Machine-learning estimates, not calculations

Within ML-predicted HSE06, the vanadium interstitial adjacent to oxygen-site fluorine in HfO₂ (hafnium(IV) oxide) (space group Pca2₁, #29) is found to have an Eb (neutral defects, energy released on pairing) of 1.09 eV.